Output of a DFT surrogate for possibly hypothetical materials:

Calculations on amorphous La0.8Al0.2O1.5 on monolayer WSe2 with ML-r²SCAN with hybrid band edges (remark: a learned potential made the glass; this method failed a lab check) yield a CBO (La₀.₈Al₀.₂O₁.₅ relative to WSe₂) of 3.0 eV.
Calculations on Ba6 F16 Nb1 O6 W2 (Cc) with ML-r²SCAN yield a bulk elastic modulus of 63 GPa.
Calculations on rhombohedral MgAl₂Se₄(0001) on an antiperovskite Na₃OCl(100) substrate with ML-r²SCAN+rVV10 (remark: this method failed a lab check) yield a work of separation of 0.3 J/m2.
With ML-r²SCAN+rVV10, we obtain for Al1 Ga1 S4 Sr1 (Fddd) an effective mass of electrons of 0.6 m0.
With ML-r²SCAN+rVV10, we obtain for monolayer ZrNCl on Ir(111) an unrelaxed separation energy per unit area of 0.4 J/m2.
Calculations on Ag4 Dy1 Sn4 Tm3 (P6₃mc) with ML-HSE06 (remark: 4f levels left out) yield a predicted band gap of 0.0 eV.
With ML-HSE06 + spin-orbit coupling, we obtain for the ZnₓCd₁₋ₓSe (x = 0.4375)/AlₓGa₁₋ₓSb (x = 0.375) heterojunction (substrate: InP(001)) (remark: this method failed a lab check) a conduction band discontinuity ΔEc (positive if higher in Al₀.₃₇₅Ga₀.₆₂₅Sb) of 0.8 eV.
With ML-r²SCAN, we obtain for Co5Ni2 (C2/m) a plasma frequency of 6.7 eV.
Calculations on amorphous Si35Ge9Se56 with an ML model of a learned potential yield a mass density of 3.4 g/cm3.
With ML-r²SCAN, we obtain for Hf1 Pd5 Zn4 (P4/mmm) a plasma frequency of 5.4 eV.
With ML-r²SCAN, we obtain for the a-HfSiO₄–crystalline Ti₃ZrN₄ interface (remark: a learned potential made the glass; this method failed a lab check) an effective gate work function φm,eff of 3.8 eV.
Calculations on Al1 La1 Ni1 (I4₁md) with ML-r²SCAN (remark: without LO-TO splitting) yield a highest-frequency Γ mode without LO–TO splitting of 296 cm⁻¹.
Calculations on the (100) surface of MgSc4S8 (Pna21) with ML-RPBE yield a RPBE ΔE_ads(*C) of 3.8 eV.
With ML-r²SCAN, we obtain for the Ca_Si + Si_Ca antisite pair in Ca2 O4 Si1 (Pbam) (charge: 0) an energy required to interchange two atoms on nearby lattice sites of 2.1 eV.
With ML-r²SCAN, we obtain for the a-HfSiO₄–NbRu interface (remark: a learned potential made the glass) an unrelaxed interfacial separation energy per unit area of 1.8 J/m2.
With ML-r²SCAN+rVV10 with HSE06 band edges, we obtain for the orthorhombic SnS(100)/cubic GaAs(111)B interface, lattice match 2 a valence band discontinuity ΔEv (positive if higher in SnS) of -0.6 eV.